Estimates for ideal, clean interfaces

With estimated r²SCAN+rVV10, we obtain for Immm Li2PdO2(001) on C2/c Ba2ZnO3(001) an interfacial work of separation of 0.8 J/m2.